Machine-learning estimates, not calculations

[estimated r2SCAN+rVV10] I4/mcm Ta2Ni(110) on Im-3m V(111): separation work = 5.3 J/m2
[estimated r2SCAN+rVV10] cubic YbHg(110)/4H SiC(11-20) stack (remark: this method failed a lab check: work of separation): separation work = 2.2 J/m2
[estimated r2SCAN+rVV10] monoclinic Nb6C5(11-1)/zircon-type TaBO4(110) stack (remark: this method failed a lab check: work of separation): separation work = 1.8 J/m2
[estimated r2SCAN+rVV10] B1 ThSe(100)/orthorhombic Pt2Ge3(100) stack: separation work = 2.1 J/m2
[estimated r2SCAN+rVV10] cubic BaMoO3(110)/monoclinic TaSe3(001) stack: separation work = 0.8 J/m2
[estimated r2SCAN+rVV10] cubic SrHg(110)/orthorhombic La3TaO7(001) stack (remark: this method failed a lab check: work of separation): separation work = 1.4 J/m2
[estimated r2SCAN+rVV10] triclinic HfZrO4(001) [baddeleyite (001)]/rhombohedral KPrO2(10-14) stack: separation work = 1.4 J/m2
[estimated r2SCAN+rVV10] tetragonal NbRu(101)/orthorhombic TiGe2(010) stack: separation work = 3.3 J/m2